# Predictions of a model fitted to DFT for real and hypothetical materials (not calculations)

HfAs6Ga6 (Immm, no. 71) was studied in ML-r²SCAN, where its bulk modulus K equals 79 GPa.
ML MoSi2N4 on an IrTe2 electrode was studied in ML-r2SCAN+rVV10, where its ideal work of separation (unrelaxed) equals 0.29 J/m^2.
a film of cubic ThO2(111) on trigonal Si3N4(10-10) was studied in ML-r2SCAN+rVV10 with HSE06 band edges, where its valence band offset (film relative to the substrate) equals -1.99 eV.
Within ML-r2SCAN and r2SCAN+rVV10, Rb3BS3 (P21/c, no. 14) is found to have an electronic part of the relative permittivity (εel) of 3.23.
Within ML-r2SCAN+rVV10, amorphous Zr43Hf30Si24Ti3 oxide (remark: a learned potential made the glass) is found to have an energy of formation from the elements of -3.48 eV per atom.
amorphous Si55Al24Nb21 oxynitride with 59% N was studied in ML-r2SCAN+rVV10 (remark: a learned potential made the glass), where its mass density equals 3.57 g/cm^3.
Within ML-r²SCAN, Ca5Ge2S(100) (Cmcm, no. 63) is found to have a WF of 2.69 eV.
Within ML-r²SCAN, Li2NbF6(10-10) (P-31m, no. 162) (from the bulk band edges) is found to have an ionization energy of 3.64 eV.
Pm-3m LaPd3(110) on Pm-3m HoMg(110) was studied in ML-r2SCAN+rVV10 (remark: this method failed a lab check), where its work of interfacial separation equals 3.48 J/m^2.
Within ML-r2SCAN+rVV10, Li5Nb7S14 (C2/c, no. 15) is found to have a shear elastic modulus of 48.4 GPa.
Within ML-r2SCAN+U, BaIn2O4 (Fd-3m) is found to have a bulk modulus K of 119 GPa.
amorphous In48Ti26Zn15Ga11 oxide was studied in ML-r2SCAN+rVV10 (remark: a learned potential made the glass), where its energy of formation from the elements equals -2.24 eV per atom.
a NaTaO3/PbTixGe1−xO3 (x = 0.5) heterostructure, coherently strained to (001)-oriented SrTiO3 was studied in an ML model of a dielectric-dependent hybrid+SOC (remark: this method failed a lab check), where its conduction band offset (second layer relative to the first layer) equals 0.03 eV.
Within ML-r²SCAN, Li4MoS5 (P-1, no. 2) is found to have a static dielectric constant ε0 of 25.9.
Within ML-r²SCAN, YSc2Ga4(411) (I4/mmm, no. 139) is found to have a WF of 3.70 eV.
Within ML-r²SCAN, TaNbZn2Ni2O9 (Amm2, no. 38) is found to have an electronic contribution to the dielectric constant from r2SCAN of 5.22.
Ag2CdGeSn2S2(10-1) (C2, no. 5) was studied in ML-r²SCAN, where its specific surface energy equals 0.38 J/m^2.
a film of cubic PtAs2(100) on cubic AgCl(100) was studied in ML-r2SCAN+rVV10 with HSE06 band edges, where its valence band offset (film relative to the substrate) equals 0.81 eV.
Antisite Sn on the Mg sublattice (SnMg) in Ba4MgSn2N6 (Fddd, no. 70) was studied in ML-r2SCAN with HSE06 band edges (remark: further charges may be stable), where its E(0/+) - E_VBM equals 1.44 eV.
amorphous Sb38Ge4Se46Te12 was studied in ML-r2SCAN+rVV10 (remark: a learned potential made the glass), where its mass density equals 5.28 g/cm^3.
Au2CdSiTe4 (P1, no. 1) was studied in ML-HSEsol, where its static dielectric constant ε0 equals 11.4.
La4O5Te (I-4m2) was studied in ML-r²SCAN, where its formation energy from the elements equals -3.49 eV per atom.
Within ML-HSE06, on the structure from r2SCANh, Si3IrO8 (I-4m2) is found to have a HSE06 electronic dielectric constant of 2.78.
Within ML-r²SCAN, LaPdSc2(010) (Cmcm, no. 63) is found to have an oxygen adsorption energy calculated with the r²SCAN functional of -3.49 eV.